Estimates for ideal, clean interfaces

Q: What does estimated r2SCAN+rVV10 give for Sm2O2S (0001) (P-3m1) covered by Ti3SiC2 (0001) (P6_3/mmc) (remark: this method failed a lab check: work of separation)?
A: The separation work is 2.9 J m⁻².

Q: What does estimated r2SCAN+rVV10 give for P63/mmc NiSb(0001) on Fm-3m NiSi2(111)?
A: The separation work is 3.8 J m⁻².

Task: estimate the estimated r2SCAN+rVV10 result for BaTiF6 (10-10) (R-3m) covered by BaF2 (111) (Fm-3m).
Answer: separation work 0.3 J m⁻²

Task: estimate the estimated r2SCAN+rVV10 result for LaAsTe (100) (Pnma) covered by Pd2Si (10-10) (P-62m) (remark: this method failed a lab check: work of separation).
Answer: separation work 1.3 J m⁻²

Q: What does estimated r2SCAN+rVV10 give for NiMnSb (111) (F-43m) covered by ScTe (10-10) (P6_3/mmc)?
A: The separation work is 1.2 J m⁻².

Task: estimate the estimated r2SCAN+rVV10 result for P-6m2 MoP(0001) on I41/amd MoB(001).
Answer: separation work 5.6 J m⁻²

Q: What does estimated r2SCAN+rVV10 give for Na2PtO2 (011) (Immm) covered by TiAl (101) (P4/mmm) (remark: this method failed a lab check: work of separation)?
A: The separation work is 0.8 J m⁻².

Q: What does estimated r2SCAN+rVV10 give for Li (100) (Im-3m) covered by Mo2C (111) (Pbcn)?
A: The separation work is 2.5 J m⁻².

Task: estimate the estimated r2SCAN+rVV10 result for K (111) (Im-3m) covered by Nb3Te (100) (Pm-3n).
Answer: separation work 0.8 J m⁻²

Task: estimate the estimated r2SCAN+rVV10 result for TeO2 (100) (P4_12_12) covered by Co2Si (001) (Pnma) (remark: this method failed a lab check: work of separation).
Answer: separation work 2.4 J m⁻²

Task: estimate the estimated r2SCAN+rVV10 result for SrCO3 (001) (Pnma) covered by LaB6 (111) (Pm-3m) (remark: this method failed a lab check: work of separation).
Answer: separation work 0.8 J m⁻²

Q: What does estimated r2SCAN+rVV10 give for Tm (10-10) (P6_3/mmc) covered by Ru (0001) (P6_3/mmc)?
A: The separation work is 4.2 J m⁻².